Approximate values from a learned model for real and hypothetical materials (not first-principles results)

| crystal | space group | case | theory | remark | formation energy for E_F in the middle of the band gap [eV] |
|---|---|---|---|---|---|
| AsBBa3O3 | P6_3/mmc | As_O center, optimal growth conditions for forming the defect | ML-r2SCAN with HSE06 band edges | further charges may be stable | 2.1 |
| CK6Si25Sr9 | P1 | Sr-site vanadium, optimal growth conditions for forming the defect | ML-r2SCAN with HSE06 band edges | further charges may be stable | 2.2 |
| B4Ba2Se13 | P2_1/c | O_Se center, optimal growth conditions for forming the defect | ML-r2SCAN with HSE06 band edges | further charges may be stable | 0.9 |
| ordered CdGe0.5Si0.5P2 | I-4 | Si_Ge center, optimal growth conditions for forming the defect | ML-r2SCAN with HSE06 band edges | further charges may be stable | 0.0 |